Estimates, from a fitted model

Rb3Zr2P5Se18 displays an ML-estimated energy gap of 2.19 eV.
Does anyone have the ML-estimated band gap of TiCu2Si2Se5 handy?
It's 0.57 electron volts.
Near room temperature, the ML-estimated fundamental band gap of LiPrSe2 is 2.3 electronvolts.
% S7Sb2Sr3: ML-estimated fundamental gap = 2.11 electron volts
At room temperature, Cs4InNb2SbSe7 has an ML-estimated band gap of 0.72 eV.
The room-temperature ML-estimated bandgap in Eu0.3Gd2.7WO6Cl3 is 3.36 electron volts.
Sample: Ca0.98Cu0.02B3H7O9. Known ML-estimated fundamental gap: 3.37 electron volts.
Subject: AgCa3In5Se14Sr3 ML-estimated band gap
Hi, the value is 1.72 electron volts.